1. Si27.9Na10.9O61.2 glass: ML-r2SCAN+rVV10 (remark: a learned potential made the glass) mass density 2.30 g/cc
2. amorphous Ti57Mg19Zr14Nb10 oxide: ML-r2SCAN+rVV10 (remark: a learned potential made the glass) mass density 4.20 g/cc
3. TeSe glass (atomic ratio Te:Se = 39:61): ML-r2SCAN+rVV10 (remark: a learned potential made the glass) mass density 4.97 g/cc
4. Hf21.6Al8.7Zr4.5O65.2 glass: ML-r2SCAN+rVV10 (remark: a learned potential made the glass) mass density 7.75 g/cc
5. Bi21.5Al8.1Nb7.4O63 glass: ML-r2SCAN+rVV10 (remark: a learned potential made the glass) mass density 6.89 g/cc
6. Ti27Te6.3O66.7 glass: ML-r2SCAN+rVV10 (remark: a learned potential made the glass) mass density 4.27 g/cc
7. Hf21Zr12.3O66.7 glass: ML-r2SCAN+rVV10 (remark: a learned potential made the glass) mass density 8.03 g/cc
8. amorphous Zr54Lu39Ta7 oxide: ML-r2SCAN+rVV10 (remark: a learned potential made the glass) mass density 7.17 g/cc
9. B–Y–Ta–O–N glass (21 at.% B, 11.9 at.% Y, 6.8 at.% Ta, 48.2 at.% O and 12.1 at.% N): ML-r2SCAN+rVV10 (remark: a learned potential made the glass) mass density 4.73 g/cc
10. amorphous Hf67Si25Co8 oxide: ML-r2SCAN+rVV10 (remark: a learned potential made the glass) mass density 7.37 g/cc
11. Hf18.9Mg11.1Si7O63 glass: ML-r2SCAN+rVV10 (remark: a learned potential made the glass) mass density 6.66 g/cc
12. AsTeSe glass (atomic ratio As:Te:Se = 15:12:73): ML-r2SCAN+rVV10 (remark: a learned potential made the glass) mass density 4.52 g/cc